Rough figures, taken from calculations and perturbed at random

formula  space group  system  method  result
alpha-quartz SiO2  P3221  F on O's site next to a vacancy of O  approximate DFT-HSE06  ε(+/0) − Ev 4.77 eV
4H-silicon carbide  -  vanadium replacing silicon paired with a carbon interstitial  approximate DFT-HSE06  ε(0/-) − Ev 2.07 eV